Surrogate-model predictions

Within estimated r2SCAN+rVV10, hexagonal magnesium diboride (0001) on top of L21 Co2FeAl(110) is found to have a work of separation of 4.8 J/m².

Within estimated r2SCAN+rVV10, a film of titanium(0001) on rock salt-structured titanium carbide (110) (remark: this method has passed no lab check, and failed one on pairs that react) is found to have a work of separation of 5.7 J/m².

tetragonal TiAlN2(001) [rock salt (100)] on top of tetragonal NiSi3P4(102) was studied in estimated r2SCAN+rVV10 (remark: this method failed a lab check: work of separation), where its work of separation equals 1.9 J/m².

Within estimated r2SCAN+rVV10, bcc potassium(110) on top of D022 NbGa3(001) is found to have a work of separation of 1.1 J/m².

AgMg(110) on Ta-ended Ta2N(10−11) (ε-Fe2N structure) was studied in estimated r2SCAN+rVV10 (remark: this method has passed no lab check, and failed one on pairs that react), where its work of separation equals 3 J/m².

Within estimated r2SCAN+rVV10, tetragonal copper indium sulfide (101) on top of monoclinic Zn3Mo2O9(001) is found to have a work of separation of 0.7 J/m².

P6/mmm TiB2(10-12) on P42/nmc HgI2(001) was studied in estimated r2SCAN+rVV10 (remark: this method failed a lab check: work of separation), where its work of separation equals 1.8 J/m².

cubic ZrRu(100) on top of hexagonal cobalt(0001) was studied in estimated r2SCAN+rVV10, where its work of separation equals 4.3 J/m².

tetragonal niobium phosphide (101) on top of rhombohedral SrNiF6(11-20) was studied in estimated r2SCAN+rVV10 (remark: this method failed a lab check: work of separation), where its work of separation equals 3.1 J/m².

Within estimated r2SCAN+rVV10, cubic SrTl(110) on top of fcc copper(110) is found to have a work of separation of 2.1 J/m².

a film of CuPd(110) on fluorite-structured cobalt disilicide (111) was studied in estimated r2SCAN+rVV10 (remark: this method has passed no lab check, and failed one on pairs that react), where its work of separation equals 3.7 J/m².

Within estimated r2SCAN+rVV10, Cu3Au(111) on Li3PO4(010) (lithiophosphate structure) (remark: this method failed a lab check: a work of adhesion's change between two substrates) is found to have a work of separation of 0.5 J/m².

Within estimated r2SCAN+rVV10, tetragonal Rb2CaH4(001) on top of cubic rubidium bromide (100) is found to have a work of separation of 0.2 J/m².

Pb(001) on TiSi2(001) (C54 structure) was studied in estimated r2SCAN+rVV10 (remark: this method has passed no lab check, and failed one on pairs that react), where its work of separation equals 1.3 J/m².

Pm-3m TbMg(110) on Fm-3m Mg2Si(111) was studied in estimated r2SCAN+rVV10 (remark: this method failed a lab check: work of separation), where its work of separation equals 1.2 J/m².

Within estimated r2SCAN+rVV10, cubic calcium(110) on top of cubic strontium chloride (110) (remark: this method failed a lab check: work of separation) is found to have a work of separation of 0.5 J/m².